Neural-network predictions for materials that may not exist (not first-principles results):

Formula & Theory & Result \\
\hline
cubic RbBr(100) covered by zircon-type HfSiO$_{4}$(101), lattice match 2 & ML-r2SCAN+rVV10 with HSE06 band edges & valence band offset E$_{v}$(HfSiO$_{4}$) − E$_{v}$(RbBr) -0.4 eV \\
rhombohedral AgInO$_{2}$(01$\bar{1}$2) covered by cubic AlAs(110) & ML-r2SCAN+rVV10 with HSE06 band edges & valence band offset E$_{v}$(AlAs) − E$_{v}$(AgInO$_{2}$) 1.1 eV \\
monoclinic ScTaO$_{4}$(110) covered by zinc-blende ZnTe(110) & ML-r2SCAN+rVV10 with HSE06 band edges & valence band offset E$_{v}$(ZnTe) − E$_{v}$(ScTaO$_{4}$) 3.3 eV \\
Fm-3m CaS(100) on P4/nmm SnO(001) & ML-r2SCAN+rVV10 with HSE06 band edges & valence band offset E$_{v}$(CaS) − E$_{v}$(SnO) -1.1 eV \\